{"formula": "IrO₂(100) [P4₂/mnm]/ZrSe₃(001) [P2₁/m]", "xc": "ML-r²SCAN+rVV10 with HSE06 band edges", "remark": "this method failed a lab check", "electron barrier [eV]": 0.44}
{"formula": "ZrSi₂(021) [Cmcm]/Ca₃SnO(100) [Pm3̄m]", "xc": "ML-r²SCAN+rVV10 with HSE06 band edges", "remark": "this method failed a lab check", "electron barrier [eV]": 0.72}
{"formula": "Sn(100) [I4₁/amd]/Cu₂SnS₃(010) [Cc]", "xc": "ML-r²SCAN+rVV10 with HSE06 band edges", "remark": "this method failed a lab check", "electron barrier [eV]": 0.02}
{"formula": "Pnma Co2Si(001) on Fm-3m RbH(100)", "xc": "ML-r²SCAN+rVV10 with HSE06 band edges", "remark": "this method failed a lab check", "electron barrier [eV]": 0.89}
{"formula": "Fm-3m HfN(100) on F-43m LaNiBi(110)", "xc": "ML-r²SCAN+rVV10 with HSE06 band edges", "remark": "this method failed a lab check", "electron barrier [eV]": 0.19}
{"formula": "ScPd₃(100) [Pm3̄m]/Ba₂ZrO₄(001) [I4/mmm]", "xc": "ML-r²SCAN+rVV10 with HSE06 band edges", "remark": "this method failed a lab check", "electron barrier [eV]": 0.61}
{"formula": "YH₂(111) [Fm3̄m]/CdP₂(100) [Pna2₁]", "xc": "ML-r²SCAN+rVV10 with HSE06 band edges", "remark": "this method failed a lab check", "electron barrier [eV]": 0.65}
{"formula": "ErAs(100) [Fm3̄m]/BeO₂H₂(001) [P2₁2₁2₁]", "xc": "ML-r²SCAN+rVV10 with HSE06 band edges", "remark": "this method failed a lab check; 4f levels left out", "electron barrier [eV]": 2.08}
{"formula": "Ti₅Si₄(001) [P4₁2₁2]/ErNiSb(110) [F4̄3m]", "xc": "ML-r²SCAN+rVV10 with HSE06 band edges", "remark": "this method failed a lab check; 4f levels left out", "electron barrier [eV]": 0.24}
{"formula": "NiSb₂(010) [Pnnm]/YTaO₄(001) [P2/c]", "xc": "ML-r²SCAN+rVV10 with HSE06 band edges", "remark": "this method failed a lab check", "electron barrier [eV]": 1.55}
{"formula": "V₈N(110) [P4₂/mnm]/BaZrO₃(100) [Pm3̄m]", "xc": "ML-r²SCAN+rVV10 with HSE06 band edges", "remark": "this method failed a lab check", "electron barrier [eV]": 0.88}
{"formula": "Ta(110) [Im3̄m]/Na₂Se(111) [Fm3̄m]", "xc": "ML-r²SCAN+rVV10 with HSE06 band edges", "remark": "this method failed a lab check", "electron barrier [eV]": 0.16}
{"formula": "V₂AlC(0001) [P6₃/mmc]/SiO₂(101) [P4₁2₁2]", "xc": "ML-r²SCAN+rVV10 with HSE06 band edges", "remark": "this method failed a lab check", "electron barrier [eV]": 2.41}
{"formula": "I4/mcm W5Si3(110) on F-43m GaP(110)", "xc": "ML-r²SCAN+rVV10 with HSE06 band edges", "remark": "this method failed a lab check", "electron barrier [eV]": 1.15}
{"formula": "TbZn(110) [Pm3̄m]/Ag₂SO₄(001) [Fddd]", "xc": "ML-r²SCAN+rVV10 with HSE06 band edges", "remark": "this method failed a lab check; 4f levels left out", "electron barrier [eV]": 0.52}
{"formula": "PtIn₂(111) [Fm3̄m]/ZnS(101̄0) [P6₃mc] [4H polytype], coincidence cell 4", "xc": "ML-r²SCAN+rVV10 with HSE06 band edges", "remark": "this method failed a lab check", "electron barrier [eV]": 1.70}
{"formula": "P63/mcm Y5Ge3(10-10) on P-3m1 SrMg2As2(10-11)", "xc": "ML-r²SCAN+rVV10 with HSE06 band edges", "remark": "this method failed a lab check", "electron barrier [eV]": 0.33}
{"formula": "Ir₃Si(001) [I4/mcm]/BAs(110) [F4̄3m]", "xc": "ML-r²SCAN+rVV10 with HSE06 band edges", "remark": "this method failed a lab check", "electron barrier [eV]": 1.31}
{"formula": "Co₂MnSi(110) [Fm3̄m]/BaTiF₆(101̄0) [R3̄m]", "xc": "ML-r²SCAN+rVV10 with HSE06 band edges", "remark": "this method failed a lab check", "electron barrier [eV]": 0.70}
{"formula": "Ti₅Al₂C₃(0001) [R3̄m]/NaBiO₃(0001) [R3̄]", "xc": "ML-r²SCAN+rVV10 with HSE06 band edges", "remark": "this method failed a lab check", "electron barrier [eV]": -0.52}
{"formula": "Gd₂BiO₂(001) [I4/mmm]/InN(101̄0) [P6₃mc]", "xc": "ML-r²SCAN+rVV10 with HSE06 band edges", "remark": "this method failed a lab check; 4f levels left out", "electron barrier [eV]": -0.90}
{"formula": "DyH₂(110) [Fm3̄m]/BN(0001) [P6₃/mmc]", "xc": "ML-r²SCAN+rVV10 with HSE06 band edges", "remark": "this method failed a lab check; 4f levels left out", "electron barrier [eV]": 0.65}
{"formula": "TaB₂(0001) [P6/mmm]/Cu₃AsS₄(010) [Pmn2₁]", "xc": "ML-r²SCAN+rVV10 with HSE06 band edges", "remark": "this method failed a lab check", "electron barrier [eV]": 0.43}
{"formula": "TaC(100) [Fm3̄m]/YN(100) [Fm3̄m]", "xc": "ML-r²SCAN+rVV10 with HSE06 band edges", "remark": "this method failed a lab check", "electron barrier [eV]": -0.15}
{"formula": "TiAl₃(101) [I4/mmm]/Ca₂Ga₂O₅(010) [Ima2]", "xc": "ML-r²SCAN+rVV10 with HSE06 band edges", "remark": "this method failed a lab check", "electron barrier [eV]": 0.43}
{"formula": "SrMg(110) [Pm3̄m]/CaTe(100) [Fm3̄m]", "xc": "ML-r²SCAN+rVV10 with HSE06 band edges", "remark": "this method failed a lab check", "electron barrier [eV]": 0.25}
{"formula": "PdHg(101) [P4/mmm]/PbTiO₃(100) [P4mm]", "xc": "ML-r²SCAN+rVV10 with HSE06 band edges", "remark": "this method failed a lab check", "electron barrier [eV]": 0.85}
{"formula": "YAg(100) [Pm3̄m]/TeO₂(100) [P4₁2₁2]", "xc": "ML-r²SCAN+rVV10 with HSE06 band edges", "remark": "this method failed a lab check", "electron barrier [eV]": 1.31}
{"formula": "I4/m Ti5Te4(110) on F-43m CdTe(110)", "xc": "ML-r²SCAN+rVV10 with HSE06 band edges", "remark": "this method failed a lab check", "electron barrier [eV]": 0.12}
{"formula": "MnAs(101̄0) [P6₃/mmc]/SrBi₂Ta₂O₉(100) [Cmc2₁]", "xc": "ML-r²SCAN+rVV10 with HSE06 band edges", "remark": "this method failed a lab check", "electron barrier [eV]": 0.60}
{"formula": "I4/mcm CuAl2(110) on Cmcm Ta3N5(110)", "xc": "ML-r²SCAN+rVV10 with HSE06 band edges", "remark": "this method failed a lab check", "electron barrier [eV]": 0.12}
{"formula": "Au(100) [Fm3̄m]/Ca₂Ge(001) [Pnma]", "xc": "ML-r²SCAN+rVV10 with HSE06 band edges", "remark": "this method failed a lab check", "electron barrier [eV]": 0.67}